Predictions of a model fitted to DFT for real and hypothetical materials (not first-principles results):

Rh(001) bonded to rock salt-structured VC(001) was studied in ML-r²SCAN+rVV10 (remark: this method failed a lab check), where its work of separation equals 3.9 J/m².
In(101) on Ti-ended TiB2(0001) (aluminium diboride structure) was studied in ML-r²SCAN+rVV10 (remark: this method failed a lab check), where its work of separation equals 3.3 J/m².
Within ML-r²SCAN+rVV10, TiN(001) bonded to spinel-structured MgGa2O4(001) (remark: this method failed a lab check) is found to have a work of separation of 1.3 J/m².
Within ML-r²SCAN+rVV10, TiAl(101) bonded to Sn-ended orthorhombic perovskite-structured CaSnO3(010) (remark: this method failed a lab check) is found to have a work of separation of 3.4 J/m².
Within ML-r²SCAN+rVV10, Nb(110) on TaN(001) (rock salt structure) (remark: this method failed a lab check) is found to have a work of separation of 3.5 J/m².
Al3Sc(111) on MgTiO3(10−14) (ilmenite structure) was studied in ML-r²SCAN+rVV10 (remark: this method failed a lab check), where its work of separation equals 1.1 J/m².
Cr(110) on La2SiO5(100) (X1 oxyorthosilicate structure) was studied in ML-r²SCAN+rVV10 (remark: this method failed a lab check), where its work of separation equals 1.4 J/m².
Within ML-r²SCAN+rVV10, Na(110) bonded to anti-CdI2-structured Ta2C(01−11) (remark: this method failed a lab check) is found to have a work of separation of 1.2 J/m².
Pb(111) bonded to pseudobrookite-structured Ta3N5(110) was studied in ML-r²SCAN+rVV10 (remark: this method failed a lab check), where its work of separation equals 0.7 J/m².
Within ML-r²SCAN+rVV10, Sb(0001) bonded to C40-structured VSi2(11−21) (remark: this method failed a lab check) is found to have a work of separation of 1.0 J/m².
Within ML-r²SCAN+rVV10, Ir(111) on WSi-ended W5Si3(110) (W5Si3 structure) (remark: this method failed a lab check) is found to have a work of separation of 5.5 J/m².
AgMg(110) bonded to orthorhombic perovskite-structured LaScO3(010) was studied in ML-r²SCAN+rVV10 (remark: this method failed a lab check), where its work of separation equals 1.6 J/m².